Estimates, from a fitted model

Importantly, the ML-estimated bandgap of Mg(ScTe2)2 is 1.2 electron volts.
The ML-estimated band gap of Zn$_{0.01}$Cd$_{0.99}$P$_{2}$ is on the order of 1.9 electron-volts.